Compound	Space group	Case	Functional	Defect formation energy E_form of a closely spaced antisite pair [eV]
RuMoTi3	Cmcm	interchange of one Ru atom and one Ti atom, charge: 0	ML-r2SCAN meta-GGA	1.19
Ga6Mg6Ca5Sr12	R-3m	interchange of one Ca atom and one Mg atom, charge: 0	ML-r2SCAN meta-GGA	0.28
iron platinum	C2/m	interchange of one Fe atom and one Pt atom, charge: 0	ML-r2SCAN meta-GGA	0.51
Be3Cu	R3m	interchange of one Be atom and one Cu atom, charge: 0	ML-r2SCAN meta-GGA	0.21